Rough figures, taken from calculations and perturbed at random.

Entry for a F dopant on an O site adjacent to an interstitial H atom in ferroelectric orthorhombic hafnium oxide: approximate DFT (r2SCAN) complex binding energy ((F_O–H_i)^+2 from F_O^+1 + H_i^+1, positive = bound) = 0.08 eV.
Approximate hybrid DFT (HSE06) puts the complex binding energy (Fermi level at the conduction band minimum, positive = bound) for substitutional P adjacent to substitutional Sn in diamond-cubic germanium at about 0.3 eV.
We consider the Hg0.125Zn0.875S0.25Te0.75/Cd0.875Mg0.125S0.4375Te0.5625 heterojunction on a (001) GaSb substrate, for which the approximate HSE06 + SOC conduction band offset (Cd0.875Mg0.125S0.4375Te0.5625 relative to Hg0.125Zn0.875S0.25Te0.75) is about -0.12 eV.
We consider B on Ga's site next to Ga on As's site in zinc-blende GaAs (F-43m) (remark: B_Ga–Ga_As can rearrange into a lower defect), for which the approximate hybrid DFT (HSE06) complex binding energy ((B_Ga–Ga_As)^+1 from B_Ga^0 + Ga_As^+1, positive = bound) is 0.29 eV.
The entry for Ga diffusing interstitially in wurtzite zinc oxide (P63mc, q=+3) (remark: In r2SCAN a form with the displaced host atom further from the guest, or the host further rearranged, lies up to 0.3 eV below the lowest compact form) records the approximate DFT (r2SCAN) energy barrier for migration within the (0 0 1) plane as about 1.5 eV.
Approximate DFT (r2SCAN) migration energy barrier along the [1 0 0] direction for Cr diffusing interstitially in rutile germanium dioxide (P42/mnm, q=+3, unpaired electrons: 3): about 1.6 eV.
The value we adopt for the approximate hybrid DFT (HSE06) complex binding energy (Fermi level at the host's own trapped hole's level, positive = bound) of an O vacancy defect adjacent to an interstitial H atom in rutile titanium dioxide (remark: sensitive to the host's soft mode; v_O–H_i(+3) may not be converged) is -0.2 eV.
Approximate hybrid DFT (HSE06) | a N dopant on an O site in cubic scandium oxide (Ia-3) | metastable (+2/+1) CTL below the CBM | about 3.8 eV
As for substitutional In on Ge site 3 of plane 1, with 2 Ge and 2 Si nearest neighbors, in sample 7 of an amorphous Ti0.50(Si,Ge)0.50 contact to Si0.5Ge0.5, the E_seg relative to the bulk with approximate HSE06 + SOC comes out at -1.4 eV.
Approximate HSE06 + SOC valence band offset (In0.4375Al0.5625As relative to InAs0.375P0.625) for the InxAl1−xAs (x = 0.4375)/InAs1−xPx (x = 0.625) heterojunction on a (001) InP substrate: about -0.22 eV.
If you need the n-type Schottky barrier height for Pm-3m YAg(100) on Cmcm CaSO4(010) (remark: this method failed a lab check: a barrier's change between two metals on one substrate), approximate r2SCAN+rVV10 with HSE06 band edges gives 1.88 eV.
